Estimated by a model fitted to DFT

crystal	space group	case	functional	result
monoclinic ZrO2	-	one Sc atom in place of a host Zr atom as a nearest neighbour of In substituting for Zr	surrogate HSE06	defect-pair binding energy for In_Zr(-1) + Sc_Zr(-1) → In_Zr–Sc_Zr(-2) -0.14 eV
wurtzite AlN	-	Cl on N's site next to Zr on Al's site	ML-HSE06	binding energy of the complex formed via Cl_N(+1) + Zr_Al(0) → Cl_N–Zr_Al(+1) 1.56 eV
polar orthorhombic HfO2	-	nearest-neighbor pair of a N_i interstitial and an extra, interstitial hydrogen atom	estimated HSE06	neutral binding energy 3.6 eV
fluorite CeO2	-	complex of Nb in place of one Ce atom and a Li interstitial	ML-predicted HSE06	binding energy (positive if they attract) (Nb_Ce(0) + Li_i(+1) → Nb_Ce–Li_i(+1)) 0.4 eV
sapphire (Al2O3)	-	N on O's site next to Nb on Al's site	estimated HSE06	pair binding energy (N_O(0) + Nb_Al(+2) → N_O–Nb_Al(+2)) 0.22 eV
wurtzite GaN	P63mc	P_N substitution beside La in place of one Ga atom	surrogate HSE06	defect-pair binding energy for La_Ga(+1) + P_N(+1) → La_Ga–P_N(+2) 0.35 eV
HfZrO4	Pc	nearest-neighbour pair of Ta occupying one Hf site and the B_Hf substitutional defect, an ordered alloy	ML-estimated HSE06	charge-neutral pair binding energy 4.01 eV
4H-SiC	P63mc	single Se atom replacing Si adjacent to one N atom in place of a host C atom	ML-HSE06	binding energy at E_F = the conduction band's bottom 1.7 eV